Output of a DFT surrogate for known or invented materials.

YHf2In4 (space group I4/mmm) / ML-DFT (r2SCAN) / L* value 75.4
SrSc2Fe2O7 (space group I4mm) / ML-r²SCAN+U and HSE06 / maximum shear piezoelectric response d_shear 12.0 pC/N